Values estimated by a neural network for materials that may not exist (not simulated directly).

At the ML-r2SCAN level, calcium zirconium sulfide in No. 62 shows a static k value of 40.6.
According to ML-r²SCAN+rVV10, SrLiRb2Cl5 in No. 36 has a mh* of 6.5 m₀.